Values estimated by a neural network for possibly hypothetical materials (not calculations).

Within ML-DFT (r2SCAN), Ca3Pd2Au (Cmmm) is found to have an Im ε_inter at ħω = 0.75 eV of 28.1. BaGe10Zn2 (P31m) was studied in ML-DFT (r2SCAN), where its Im ε_inter at ħω = 0.75 eV equals 5.5.